Estimates, from a fitted model

compound | ML-estimated energy gap [eV]
LiHo2Cl5 | 1.6
Li3BaMnN3 | 1.0
LiCr2SbO8 | 1.8
V1.98Mo0.02O3 | 0.57
Ge0.99Sn0.01Bi4Te7 | 0.19
Sr2SeO | 3.6
Rb2SbAg | 1.4
Hg2Ga2Mg2Te3S4 | 1.9
P42/mnm IrSe1.92S0.08 | 0.8
Sr2Sc6S11 | 2.2
SmClS | 2.9
Cd0.25Hg0.75Se | 0.45
Na3SeBr | 3.2
Dy2Se0.95Ge0.05O2 | 3.3
CdSe0.08S0.92 | 2.3
Al0.64In0.13Ga0.0575B0.1725N | 4.3
BaMgSnSe4 | 2.1
P21/c HgGeS | 1.3
Rb8S3 | 2.6
Mg3HO3F | 7.0
Ba2TaTmO6 | 4.5
CeNb6O17 | 3.3
CuAl0.41Ga0.59S2 | 2.8
Ba3SnTe4 | 1.5
Ni2Si0.95Sn0.05S4 | 1.4
LaCrTe3 | 0.07
FeGa2.39Al0.61 | 0.34
Ag2Zn0.95Hg0.05GeSe4 (I-4, #82) | 1.5
Ca4Nd3Cd2Sb3As4 | 0.72
Ga1.5In0.5Te3 | 1.1
Li2Sc2CdSnSe7 | 1.5
Ho0.52Bi0.48VO4 | 2.7